Machine-learning estimates, not calculations

- P6_3mc ZnO (11-20)/F-43m CuCl (110) junction: estimated r²SCAN+rVV10 interfacial work of separation 0.6 J/m^2